Machine-learning estimates, not calculations

1. Pd(111)/A15 W(111): ML-estimated r2SCAN+rVV10 work per unit area to separate the interface into two free surfaces 5.6 J/m^2
2. tetragonal MoO2(100)/BiGaO3(010): ML-estimated r2SCAN+rVV10 (remark: this method failed a lab check: work of separation) work per unit area to separate the interface into two free surfaces 0.6 J/m^2
3. hexagonal Co(10-10)/Cu3Al(001): ML-estimated r2SCAN+rVV10 work per unit area to separate the interface into two free surfaces 4.2 J/m^2
4. Ti3Al(10-10)/BaMoO4(101): ML-estimated r2SCAN+rVV10 (remark: this method failed a lab check: work of separation) work per unit area to separate the interface into two free surfaces 2.1 J/m^2
5. Nb(110)/Ti-terminated TiB2(0001) interface: ML-estimated r2SCAN+rVV10 (remark: this method has passed no lab check, and failed one on pairs that react) reversible work per unit area to separate the interface into two free surfaces 4.9 J/m^2
6. LiPb(11-20)/Ba2ZnSb2(010): ML-estimated r2SCAN+rVV10 (remark: this method failed a lab check: work of separation) work per unit area to separate the interface into two free surfaces 0.6 J/m^2
7. Pm-3m TmIn3(111) on Fd-3m LaMg2(111): ML-estimated r2SCAN+rVV10 work per unit area to separate the interface into two free surfaces 2.1 J/m^2
8. Cr(110)/diamond-type C(110) interface: ML-estimated r2SCAN+rVV10 (remark: this method failed its lab check) reversible work per unit area to separate the interface into two free surfaces 5.9 J/m^2
9. Zr(10-11)/Sn(100): ML-estimated r2SCAN+rVV10 work per unit area to separate the interface into two free surfaces 3.1 J/m^2
10. YRh2(100)/Cr(111): ML-estimated r2SCAN+rVV10 work per unit area to separate the interface into two free surfaces 3.9 J/m^2
11. Co2MnSi(110)/Ca3SiO(100): ML-estimated r2SCAN+rVV10 (remark: this method failed a lab check: work of separation) work per unit area to separate the interface into two free surfaces 1.6 J/m^2
12. InSe(0001) [P6_3/mmc]/K3As(10-10): ML-estimated r2SCAN+rVV10 work per unit area to separate the interface into two free surfaces 0.3 J/m^2